Calculated results with some random noise added

Task: estimate the approximate DFT (r2SCAN) result for migration of the Zn interstitial in In2O3 (space group Ia-3) (bixbyite, q=+2).
Answer: migration barrier (in all three dimensions) 0 eV

Q: What does approximate DFT (r2SCAN) give for vacancy-assisted diffusion of substitutional Sn on W sites in W (space group Im-3m) (bcc)?
A: The migration barrier (in all three dimensions) is 2.36 eV.

Q: What does approximate DFT (r2SCAN) give for migration of the Mo interstitial in OZn (space group P63mc) (wurtzite, q=+4, unpaired electrons: 2) (remark: In r2SCAN a form with the displaced host atom further from the guest, or the host further rearranged, lies up to 0.8 eV below the lowest compact form)?
A: The migration barrier (within the (0 0 1) plane) is 1.56 eV.

Task: estimate the approximate DFT (r2SCAN) result for migration of the Zr interstitial in GaN (space group P63mc) (wurtzite, q=+4) (remark: In r2SCAN a form with the displaced host atom further from the guest, or the host further rearranged, lies up to 0.2 eV below the lowest compact form).
Answer: migration barrier (within the (0 0 1) plane) 0.89 eV

Q: What does approximate DFT (r2SCAN) give for migration of the C interstitial in AlLaO3 (space group R-3c) (rhombohedral, q=+4)?
A: The migration barrier (within the (0 0 1) plane) is 2.23 eV.

Q: What does approximate hybrid DFT (HSE06) give for vacancy-assisted diffusion of substitutional Hf on Al sites in AlN (space group P63mc) (wurtzite, q=-2)?
A: The migration barrier (in all three dimensions) is 3.23 eV.

Task: estimate the approximate DFT (r2SCAN) result for migration of the H interstitial in NTa (space group P-6m2) (WC-type).
Answer: migration barrier (along [0 0 1]) 1.72 eV

Q: What does approximate DFT (r2SCAN) give for vacancy-assisted diffusion of substitutional Sc on Zn sites in SZn (space group F-43m) (zinc-blende, q=-1)?
A: The migration barrier (in all three dimensions) is 1.75 eV.